# Machine-learning estimates for known or invented materials (not calculations)

| Compound | Space group | Case | Theory | Remark | Result |
|---|---|---|---|---|---|
| GeP2 (germanium diphosphide) | Pbam, No. 55 | C substitutional on P (CP), in the growth limit that most favours this defect | ML-r2SCAN+rVV10 with HSE06 band edges | further charges may be stable | ΔEf(q = -1) with the Fermi energy at the VBM 3.04 eV |
| As4AuPt3Sr2 | P-4m2, No. 115 | - | ML-DFT (r2SCAN) | - | resistivity scaling figure of merit ρλ for the best axis 16.8 ×10⁻¹⁶ Ω m² |
| GeNb2O7 | P-1 | - | ML-r2SCAN+rVV10 | - | elastic modulus c11 241 GPa |
| AgAu5Si | P4/mmm, No. 123 | - | ML-DFT (r2SCAN) | - | estimated band gap with SOC 0.00 eV |
| Ir2Ru2Ta9Ti2Zn | P-3m1, No. 164 | - | ML-DFT (r2SCAN) | - | Fermi-surface rms average of vF 3.50 ×10⁵ m/s |
| Ba2Ce4GaTe | P2/m, No. 10 | - | ML-DFT (r2SCAN) | - | absorptive part ε2 of the interband dielectric function averaged from 800 to 2500 nm 30.7 |
| WP6F18 | R-3 | - | ML-r2SCAN+rVV10 | - | estimated minimum direct band gap 2.00 eV |
| Ra4In2Se2S5 | P4/mbm | - | ML-r2SCAN+rVV10 | - | elastic modulus c44 20.0 GPa |